None of the values below was calculated or measured; each is a machine-learned estimate of what the named method would yield. Some random noise has been added.

According to ML-predicted HSE06, the capture energy (drop in energy on adding one neutral interstitial to the neutral cluster) for the defect in Ge (Fd-3m) made by adding an interstitial vanadium atom to a vacant site bordered by two Sb in substitutional positions equals 2.5 eV.
In ML-predicted r2SCAN, the segregation energy (minimum dopant energy over interface sites minus its energy within the semiconductor) associated with one Sc atom in an interstitial position at the boundary between Si(111) and a film of Re (hcp) (remark: an idealized interface) is -1.2 eV.
The minimum segregation energy (interface minus semiconductor interior, at the most favourable site) that ML-predicted r2SCAN assigns to the Ga_Ge substitutional defect at the interface of ZrSi2 on Ge(111) (remark: an idealized interface) is -0.8 eV.
Density functional theory with ML-predicted r2SCAN puts the separation energy per unit area (after relaxation, impurity kept on the side that minimizes the energy) for the Ag(001)/Fe2P-type Pd2Si(11-21) interface with C at 2.8 atoms per nm² (remark: not checked against measurements) at 1.6 J/m².
With the ML-predicted HSE06 functional, the defect-pair binding energy for the first-neighbour pair formed by the F-on-S substitution and Br occupying one S site in monolayer WS2 (remark: all defects neutral) works out to 1.5 eV.
